Estimates, from a fitted model

For each compound: ML-estimated formation enthalpy [eV atom⁻¹]; ML-estimated Debye temperature θ_D [K]
barium hexafluoropalladate(IV) | -2.55 260
Ag2S4W | -0.35 150
Ce3TaNb2Ga12 | -0.53 320
indium trichloride | -1.40 170
SnI | -0.37 130
Na₄BrN | -0.70 310
Ag₄F₁₀Sr₃ [P1̄] | -2.71 250
Al₄Ce | -0.39 370
Ag3GaSe2 | -0.29 170
bromine trichloride | -0.15 140
Li6TbN3 | -0.74 580
Bi₃Rb₂Br₁₁ | -1.08 110
Hf₂Yb₂O₇ | -3.79 450
ZnY₂BaSe₅ [Pnma] | -1.93 240
diantimony pentasulfide | -0.21 210
SmH₈PbO₄F₅ | -1.88 300
CsPbI₀.₆₅Br₂.₃₅ | -1.34 120
Ge₅Rh₄ | -0.49 330
BaMg2N2 | -0.85 450
LiSn3 | -0.22 190
GeB₅S₄Cl₄ | -0.63 230
CaI | -1.55 180
O₆Tb | -1.16 250
Fe3Tl2Cl11 | -1.11 160
Tb₂Se₂O | -2.78 260
Ti₂Y₅ | -0.05 260
KTeO₃ | -1.49 380
Sc2Fe2O5 | -2.78 490
Fe9S | -0.10 410
RhTaSr₄O₈ | -2.89 420
lithium dititanate | -3.01 650
thallium(I) triiodide | -0.34 92